Estimates, from a fitted model

# ML-estimated elastic modulus [gigapascals]; ML-estimated atomic volume Ω [Å³]
BiNd₃O₆: 124 16.2
BrCuSb: 35.5 26
Zr0.5Ti0.5N0.935: 412 11.0
Ba2GaGe0.5C0.5N: 63 25
Fe₂BaB₂: 117 16.0
Dy₃Nb₀.₁Ta₀.₉O₇ (Fm-3m, cubic): 210 13.3
VDy₃O₇: 180 13.0
La₀.₀₅Bi₁.₉₅S₃: 50 25
Al₂CaNd₂O₇: 257 11.4
RhAu: 158 15.3
TaC₀.₈₉₄₆N₀.₀₉₉₄: 500 11.0
AlCuB2: 221 10.1
Zr₀.₀₂₇Ti₀.₅₁₃Nb₀.₃₈V₀.₀₈N: 428 10.0
Dy₃Nb₀.₆₆Ta₀.₃₄O₇: 200 13.3
Mn4N0.9C0.1: 220 11.5
Mo₀.₀₄W₀.₉₆C: 656 10.4